Machine-learning estimates, not calculations

{"compound": "cubic yttrium sesquioxide", "space_group": "Ia-3", "system": "Te_O–Na_i", "method": "ML-predicted hybrid DFT (HSE06)", "remark": "shallow levels aren't counted", "trap depth Ec − Et (+5/+3) [eV]": 5.22}
{"compound": "corundum (aluminum(III) oxide)", "system": "Sn_Al–Cr_i", "method": "surrogate hybrid DFT (HSE06)", "remark": "shallow levels aren't counted", "trap level Et − Ev (+3/+2) [eV]": 2.93}
{"compound": "cubic scandium sesquioxide (Sc2O3)", "space_group": "Ia-3", "system": "migration of the F_O–Va_O pair, bixbyite, q = +1", "method": "ML-DFT (r2SCAN)", "migration barrier [eV]": 2.22}
{"compound": "β-gallium sesquioxide", "space_group": "C2/m", "system": "Si_Ga–N_i", "method": "ML-predicted hybrid DFT (HSE06)", "pair binding energy for Si_Ga^+1 + N_i^-1 -> (Si_Ga–N_i)^0 (energy cost of separating the pair) [eV]": 0.71}
{"compound": "alpha-quartz SiO2", "space_group": "P3221", "system": "Li on Si's site next to Nb on Si's site", "method": "ML-hybrid DFT (HSE06)", "pair binding energy for Li_Si^-1 + Nb_Si^+1 -> (Li_Si–Nb_Si)^0 (energy cost of separating the pair) [eV]": 2.7}
{"compound": "sinoite (disilicon dinitride oxide)", "system": "Sb_Si–Va_O", "method": "ML-hybrid DFT (HSE06)", "pair binding energy for Sb_Si^0 + Va_O^0 -> (Sb_Si–Va_O)^0 (energy cost of separating the pair) [eV]": 2.67}
{"compound": "hexagonal La2O3", "space_group": "P-3m1", "system": "Ti on La's site next to interstitial Cu", "method": "ML-predicted hybrid DFT (HSE06)", "remark": "shallow levels aren't counted", "trap level Et − Ev (+4/+3) [eV]": 0.5}
{"compound": "zinc blende SiGe", "system": "O_Si–H_i, chemically ordered alloy", "method": "ML-predicted hybrid DFT (HSE06)", "remark": "shallow levels aren't counted", "trap depth Ec − Et (0/−1) [eV]": 0.39}
{"compound": "rhombohedral lanthanum aluminium oxide", "space_group": "R-3c", "system": "B_La–Mg_Al", "method": "ML-estimated hybrid DFT (HSE06)", "remark": "shallow levels aren't counted", "trap level Et − Ev (+3/+2) [eV]": 0.15}
{"compound": "rutile SnO2", "space_group": "P42/mnm", "system": "Ge on Sn's site next to N on O's site", "method": "ML-predicted hybrid DFT (HSE06)", "pair binding energy for Ge_Sn^0 + N_O^+4 -> (Ge_Sn–N_O)^+4 (energy cost of separating the pair) [eV]": 0.82}
{"compound": "4H-carborundum", "space_group": "P63mc", "system": "In_C–Be_i", "method": "ML-predicted hybrid DFT (HSE06)", "remark": "shallow levels aren't counted", "trap level Et − Ev (+2/+1) [eV]": 0.49}
{"compound": "monoclinic zirconium(IV) oxide", "space_group": "P21/c", "system": "Be_Zr–Hf_Zr", "method": "ML-estimated hybrid DFT (HSE06)", "pair binding energy for Be_Zr^-2 + Hf_Zr^0 -> (Be_Zr–Hf_Zr)^-2 (energy cost of separating the pair) [eV]": 0.08}
{"compound": "tetragonal hafnium(IV) silicate (HfSiO4)", "space_group": "I41/amd", "system": "N_O–Sn_Hf", "method": "estimated hybrid DFT (HSE06)", "pair binding energy for N_O^0 + Sn_Hf^0 -> (N_O–Sn_Hf)^0 (energy cost of separating the pair) [eV]": 0.31}
{"compound": "alpha-SnO", "space_group": "P4/nmm", "system": "Mn on Sn's site next to interstitial H", "method": "estimated hybrid DFT (HSE06)", "pair binding energy for EF = Ev + Eg/2 (energy cost of separating the pair) [eV]": 0.38}
{"compound": "gallium monophosphide (GaP)", "system": "migration of the Mn_Ga–Va_Ga pair, q = +1", "method": "ML-estimated hybrid DFT (HSE06)", "migration barrier [eV]": 2.42}
{"compound": "ZrSiO4", "space_group": "I41/amd", "system": "S on O's site next to interstitial Co", "method": "estimated hybrid DFT (HSE06)", "remark": "shallow levels aren't counted", "trap depth Ec − Et (+5/+4) [eV]": 6.06}
{"compound": "gallium mononitride (GaN)", "system": "In_Ga–Re_Ga", "method": "estimated hybrid DFT (HSE06)", "pair binding energy for neutral defects (energy cost of separating the pair) [eV]": 0.09}
{"compound": "elemental silicon (Si)", "system": "Pd_Si–S_Si", "method": "ML-predicted hybrid DFT (HSE06)", "remark": "shallow levels aren't counted", "trap level Et − Ev (+1/0) [eV]": 0.67}
{"compound": "polar orthorhombic hafnium(IV) oxide", "space_group": "Pca21", "system": "Al_Hf–Be_i", "method": "ML-estimated hybrid DFT (HSE06)", "pair binding energy for Al_Hf^-1 + Be_i^-2 -> (Al_Hf–Be_i)^-3 (energy cost of separating the pair) [eV]": 0.06}
{"compound": "germanium (Ge)", "system": "P_i diffusion, q = -1", "method": "estimated hybrid DFT (HSE06)", "migration barrier [eV]": 0.65}
{"compound": "anatase TiO2", "space_group": "I41/amd", "system": "Cl on O's site next to F on O's site", "method": "ML-predicted hybrid DFT (HSE06)", "pair binding energy for neutral defects (energy cost of separating the pair) [eV]": -0.01}
{"compound": "wurtzite AlN", "space_group": "P63mc", "system": "Ti on Al's site next to interstitial K", "method": "estimated hybrid DFT (HSE06)", "pair binding energy for neutral defects (energy cost of separating the pair) [eV]": 1.81}
{"compound": "zinc monoxide (ZnO)", "system": "Zr_Zn–Zr_Zn", "method": "ML-hybrid DFT (HSE06)", "pair binding energy for neutral defects (energy cost of separating the pair) [eV]": -0.75}
{"compound": "zinc monoselenide (ZnSe)", "system": "Ti_Zn–N_i", "method": "ML-estimated hybrid DFT (HSE06)", "pair binding energy for Ti_Zn^+2 + N_i^0 -> (Ti_Zn–N_i)^+2 (energy cost of separating the pair) [eV]": 0.45}